Rough figures, taken from calculations and perturbed at random

1. HfO2 (Pca21), Ta replacing a Hf atom paired with Zr in place of one Hf atom: approximate HSE06 pair binding energy for a Fermi level at mid-gap 0.18 eV